Approximate values: calculated results with some random noise added.

In the case of Sb migration by the vacancy mechanism in SiC (F-43m, 3C, on Si's site, paired with a vacancy of Si, charge +1, unpaired electrons: 2), the highest transition-state energy among solute hops from approximate HSE06 is 5.58 eV.
This section concerns migration of the Sn_Zr–V_Zr pair in monoclinic O2Zr (-4 charge state), whose highest transition-state energy among solute hops in approximate HSE06 is 1.68 eV.
If you need the highest transition-state energy among solute hops for B migration by the vacancy mechanism in NiSi (Pnma, orthorhombic, on Si's site, paired with a vacancy of Si), approximate r2SCAN gives 0.4 eV.
The entry for migration of the Sc_Al–V_Al pair in θ-Al2O3 (-3 charge state) records the approximate r2SCAN highest transition-state energy among solute hops as 2.06 eV.
Estimated highest transition-state energy among solute hops for migration of the Si_Zr–V_Zr pair in monoclinic O2Zr (-4 charge state) (approximate r2SCAN): 3.93 eV.
The approximate r2SCAN prediction for the highest transition-state energy among solute hops of migration of the Mg_Ca–V_Ca pair in fluorite-type CaF2 (-2 charge state) is 1.91 eV.
At the approximate r2SCAN level, the highest transition-state energy among solute hops for migration of the Zr_In–V_In pair in zincblende InP (-2 charge state) is about 1.01 eV.
